# Neural-network predictions for materials that may not exist

compound & symmetry & system & method & remark & result \\
\hline
ZnHg₂S₃ & No. 36 & - & ML-r²SCAN+rVV10 & without LO-TO splitting & highest-frequency Γ mode without LO–TO splitting 316 cm-1 \\
Cs2MnAl(CN)6 & Fm-3m & - & ML-r²SCAN+rVV10 & - & conduction-band effective mass 2.8 m_0 \\
BaRb₂O₂ & No. 164 & - & ML-GW (G₀W₀@r²SCAN) & - & predicted electronic band gap 3.42 eV \\
ScMg₁₁Pr & No. 6 & - & ML-DFT-r2SCAN & 4f levels left out & predicted electronic band gap 0.00 eV \\
K2RbAgSe2 & C2/c & - & ML-r²SCAN+rVV10 & - & mh 3.04 m_0 \\
Hg₂Rb₃F₉ & No. 164 & - & ML-DFT-r2SCAN & - & formation enthalpy -2.07 eV atom⁻¹ \\
tungsten (W) & - & dilute Si dopant & ML-DFT-r2SCAN & - & solution energy referenced to the solute's elemental chemical potential 0.53 eV \\
Y₃SbO₇ & No. 62 & temperature: 300 & ML-DFT-r2SCAN & - & isotropic average of the lattice thermal conductivity tensor at room temperature without isotopic disorder (phonon Boltzmann equation, r2SCAN meta-GGA) 2.38 W/(m·K) \\